Estimates for ideal, clean interfaces

When NiAl(111) [Pm-3m] deposited on GeTe(111) [Fm-3m] is calculated with estimated r2SCAN+rVV10 (remark: this method failed a lab check: work of separation), the work of separation is 2.27 J/m^2.
When TiSi₂(010) [Fddd] deposited on NdCd(111) [Pm-3m] is calculated with estimated r2SCAN+rVV10, the work of separation is 2.54 J/m^2.
When Li₂S(111) [Fm-3m] deposited on Ag₂SeO₄(001) [Fddd] is calculated with estimated r2SCAN+rVV10, the work of separation is 0.68 J/m^2.
We ran estimated r2SCAN+rVV10 on Mo₃Te₄(10-11) [R-3] deposited on Ta₂N(10-10) [P-31m] and found that its work of separation is 2.29 J/m^2.
When Pt₂Ge₃(100) [Pnma] deposited on YNiBi(110) [F-43m] is calculated with estimated r2SCAN+rVV10 (remark: this method failed a lab check: work of separation), the work of separation is 2.29 J/m^2.
When Sn(101) [I4₁/amd] deposited on InAs(110) [F-43m] is calculated with estimated r2SCAN+rVV10 (remark: this method failed a lab check: work of separation), the work of separation is 0.78 J/m^2.
When the Pd₂Si(0001) (Fe2P structure)/Cu(001) interface is calculated with estimated r2SCAN+rVV10 (remark: this method has passed no lab check, and failed one on pairs that react), the work of separation is 2.85 J/m^2.
We ran estimated r2SCAN+rVV10 on PtTe(0001) [R-3m] deposited on ZnSe(110) [F-43m] (remark: this method failed a lab check: work of separation) and found that its work of separation is 0.31 J/m^2.
We ran estimated r2SCAN+rVV10 on Bi₂Ir₂O₇(111) [Fd-3m] deposited on Co₂Al₉(101) [P2₁/c] and found that its work of separation is 3.16 J/m^2.
We ran estimated r2SCAN+rVV10 on the Y-terminated YB₂(11−21) (aluminium diboride structure)/Bi(0001) interface (remark: this method has passed no lab check, and failed one on pairs that react) and found that its work of separation is 1.29 J/m^2.
We ran estimated r2SCAN+rVV10 on Pm-3m ZrRu(111) on R-3c Ti2O3(0001) and found that its work of separation is 2.61 J/m^2.
When Y₅Si₃(0001) [P6₃/mcm] deposited on CaCd₂P₂(0001) [P-3m1] is calculated with estimated r2SCAN+rVV10 (remark: this method failed a lab check: work of separation), the work of separation is 2 J/m^2.